These calculated values have been blurred a little, so none is exact

## 4H-SiC, B on Si's site next to C on Si's site
approximate HSE06 results
complex binding energy, B_Si(-1) + C_Si(0) → B_Si–C_Si(-1): -0.6 eV

## InGaZnO4 (space group P2/m), Al on Zn's site next to Si on Ga's site, an ordered alloy
approximate HSE06 results
energy released by the reaction Al_Zn(+1) + Si_Ga(+1) → Al_Zn–Si_Ga(+2): -0.02 eV

## wurtzite AlN, Ga_Al-Y_Al pair
approximate HSE06 results
complex binding energy, Ga_Al(0) + Y_Al(+1) → Ga_Al–Y_Al(+1): 0.53 eV

## ZrSiO4 (space group I41/amd), mobile interstitial Ag in the +1 charge state, zircon-type
approximate r2SCAN results
hopping barrier for long-range diffusion (along [0 0 1]): 0.42 eV